At the ML-DFT-r2SCAN level, Ag₄UO₅ [I4/m] shows a largest gap in the phonon spectrum of 66 cm-1. At the ML-DFT-r2SCAN level, RbNa₂Ga₂(InO₃)₃ [P2/c] shows a largest gap in the phonon spectrum of 6 cm-1. According to ML-DFT-r2SCAN, TaRh₂ [Pn3̄m] has a largest gap in the phonon spectrum of 0 cm-1. At the ML-r²SCAN+U level, Sr2ZrNi15AsO34 [Fdd2] shows a largest gap in the phonon spectrum of 20 cm-1. According to ML-r²SCAN+U, Co₃O₂F₄ [P4₂/mnm] has a largest gap in the phonon spectrum of 42 cm-1. At the ML-r²SCAN+rVV10 level, Sc₃AsSe₆ [C2/c] shows a largest gap in the phonon spectrum of 0 cm-1. At the ML-DFT-r2SCAN level, Ta₂AlN [Fmm2] shows a largest gap in the phonon spectrum of 155 cm-1. At the ML-DFT-r2SCAN level, Ti₄Cr₄SbPS₁₀ [P3̄m1] shows a largest gap in the phonon spectrum of 10 cm-1. At the ML-DFT-r2SCAN level, ThZr₃Fe₃BO₃ [P4/nmm] shows a largest gap in the phonon spectrum of 83 cm-1. At the ML-DFT-r2SCAN level, Ra₅Ga₂N₄ [Cmce] shows a largest gap in the phonon spectrum of 100 cm-1. According to ML-DFT-r2SCAN, KReO4 [Pnma] has a largest gap in the phonon spectrum of 533 cm-1. At the ML-DFT-r2SCAN level, CuAlRhO₄ [P4₁22] shows a largest gap in the phonon spectrum of 16 cm-1. At the ML-r²SCAN+U level, MnAlO₃ [P1̄] shows a largest gap in the phonon spectrum of 0 cm-1. According to ML-r²SCAN+U+rVV10, Cs₄ZnO₃ [P1̄] has a largest gap in the phonon spectrum of 97 cm-1. According to ML-DFT-r2SCAN, Cu₄Be₃(PO₄)₃Br [P4̄3n] has a largest gap in the phonon spectrum of 153 cm-1. According to ML-DFT-r2SCAN, WGa₅ [P6₃22] has a largest gap in the phonon spectrum of 0 cm-1. According to ML-DFT-r2SCAN, SrLaPrTiGe₂S₈ [Imm2] has a largest gap in the phonon spectrum of 19 cm-1. At the ML-r²SCAN+rVV10 level, C₁₆H₁₀CdN₆S₂ [P1̄] shows a largest gap in the phonon spectrum of 1170 cm-1. According to ML-r²SCAN+rVV10, RaSr₃Ca₄Sb₄O₂ [I4̄2d] has a largest gap in the phonon spectrum of 10 cm-1. At the ML-DFT-r2SCAN level, V₁₆Ga₈B₇C [I4/mmm] shows a largest gap in the phonon spectrum of 146 cm-1. According to ML-DFT-r2SCAN, MgPd₅Se [P4/mmm] has a largest gap in the phonon spectrum of 15 cm-1. According to ML-DFT-r2SCAN, Ag₃Al₂F₉ [R3̄c] has a largest gap in the phonon spectrum of 51 cm-1. According to ML-DFT-r2SCAN, ZnAs₂O₄ [P4₂/mbc] has a largest gap in the phonon spectrum of 32 cm-1. At the ML-r²SCAN+rVV10 level, HgB₂Te₂Se₂ [C2] shows a largest gap in the phonon spectrum of 205 cm-1. At the ML-r²SCAN+rVV10 level, MnGeO₄ [P2/m] shows a largest gap in the phonon spectrum of 12 cm-1. At the ML-DFT-r2SCAN level, Hf2GeC [P63/mmc] shows a largest gap in the phonon spectrum of 273 cm-1. According to ML-r²SCAN+rVV10, ZnCdInTePSe [P1̄] has a largest gap in the phonon spectrum of 52 cm-1. At the ML-DFT-r2SCAN level, Na4Ga3Si3O12I [P-43n] shows a largest gap in the phonon spectrum of 224 cm-1. According to ML-DFT-r2SCAN, Li₂Ta₂TeO₉ [R3c] has a largest gap in the phonon spectrum of 93 cm-1. According to ML-r²SCAN+U, Ba3ScBi3B6O18 [P-1] has a largest gap in the phonon spectrum of 187 cm-1. According to ML-DFT-r2SCAN, Nd2B8O15 [P2/c] has a largest gap in the phonon spectrum of 0 cm-1. At the ML-DFT-r2SCAN level, SrPt₂Si₂ [Cmcm] shows a largest gap in the phonon spectrum of 76 cm-1.